Ag5Tb4Si4O16F (space group I-4), neutral Si vacancy, Si-rich | ML-r2SCAN | E_form: 11.99 eV
Y4SnTe4S4 (space group Pna2_1) | ML-r2SCAN | high-frequency dielectric constant ε_∞ (r2SCAN): 8.8
Sc2VIr5B2 (space group P4/mbm) | ML-r2SCAN | G-modulus: 126 GPa
ScSb2S4Br (space group C2/m) | ML-r²SCAN+rVV10 | G-modulus: 21.0 GPa
GaAs1−xPx (x = 0.75)/InxGa1−xP (x = 0.1875), pseudomorphic on GaAs(001) | ML-HSE06 + spin-orbit coupling (remark: this method failed a lab check) | ΔE_c (second layer relative to the first layer): 0.06 eV
Li3Ca4Nb4Zn3In3Se20 (space group I4/mmm) | ML-r2SCAN | estimated energy band gap: 0.00 eV
Eu3GaPt3Au2 (space group Pmm2) | ML-r2SCAN | bulk elastic modulus: 89 GPa
La3Cr3As2P4 (space group I4/mmm) | ML-r2SCAN | estimated energy band gap: 0.00 eV
Ho2Zn2Ga3Sn (space group Pmmm) | ML-r2SCAN | ħω_p: 5.31 eV
MgS0.5625Se0.4375/Al0.75Ga0.25As0.5Sb0.5 on GaAs(110) | ML-HSE06 + spin-orbit coupling (remark: this method failed a lab check) | ΔE_c (second layer relative to the first layer): -0.20 eV
Ta3GeS6 bilayer | ML-r²SCAN+rVV10 (remark: this method failed a lab check) | ideal work of separation: 0.382 J/m^2
melt-quenched amorphous Si0.36Ti0.28La0.28Zr0.08O1.86 | ML-r²SCAN with HSE06's shift (remark: a learned potential made the glass; this method failed a lab check) | estimated optical band gap E_g from the Tauc plot: 4.55 eV
melt-quenched amorphous In0.56Sn0.35Ca0.09O1.63 | ML-r²SCAN+rVV10 (remark: a learned potential made the glass) | formation energy per atom: -1.87 eV per atom
Zn(0001) on MgF2(110) (rutile structure) | ML-r²SCAN+rVV10 (remark: this method failed a lab check) | work of separation W_sep: 0.38 J/m^2
(110) Li8Mg3ZnF16 surface (space group Imma) | ML-r²SCAN+U | specific surface energy: 0.63 J/m^2
Au (space group Fm-3m), dilute limit of Sr doping | ML-r2SCAN | enthalpy of solution from the pure element: -1.39 eV
MgZn7GaAgTe10 (space group F-43m) | ML-r²SCAN+rVV10 | G-modulus: 20.3 GPa
amorphous Si96Ta4 oxide | ML-r2SCAN (remark: a learned potential made the glass) | formation energy per atom: -2.92 eV per atom
FeSi18Te2As24Se9 (space group Pmmm) | ML-HSEsol | static dielectric constant κ: 10.1
Ba3Sc4O9 (space group R-3m), Mn-on-Sc substitution | ML-HSE06 (remark: further charges may be stable) | ε(0/+) − E_v: 1.95 eV
SnGe2O6 (space group C2/c), (31-1) surface | an ML model of the study of adsorption in HSE06+D4 (starting from r²SCAN's structures) | ΔE_ads(CO) at the HSE06-D4 level: -0.79 eV
RbGaH3 (space group Cm) | ML-r2SCAN | high-frequency dielectric constant ε_∞ (r2SCAN): 3.01
Ca3HgTe4 (space group P-43m), (211) surface | ML-r²SCAN+rVV10 | specific surface energy: 0.44 J/m^2
Ti14Cr9Fe3AgRu3 (space group I4) | ML-r2SCAN | G-modulus: 70 GPa
SrCe2Se4 (space group C2) | ML-r²SCAN+rVV10 | bulk elastic modulus: 50.5 GPa
BaTlSF (space group P4/nmm), missing F atom | ML-r²SCAN with HSE06 band edges (remark: further charges may be stable) | ε(0/+) − E_v: 1.92 eV
Sr3Fe2O5Cl2 bilayer | ML-r²SCAN+rVV10 (remark: this method failed a lab check) | ideal work of separation: 0.346 J/m^2
monolayer WSSe (Se side down)/Ir(100) | ML-r²SCAN+rVV10 with HSE06 band edges (remark: this method failed a lab check) | Schottky barrier height for electrons: 1.12 eV
Ba0.5Sr0.5HfO3/PbZrO3 on SrTiO3(001) | an ML model of a dielectric-dependent hybrid + spin-orbit coupling (remark: this method failed a lab check) | ΔE_c (second layer relative to the first layer): -1.50 eV
RbYMnO4 (space group Pbcm) | ML-r2SCAN | estimated energy band gap: 1.10 eV
RbTlB4Ta2W4O24 (space group C2) | ML-PBE0 | static dielectric constant κ: 13.8
crystalline IrTc in contact with a-HfO2, with 4.5 interfacial O atoms per nm² | ML-r2SCAN (remark: a learned potential made the glass) | unrelaxed work of adhesion: 2.23 J/m^2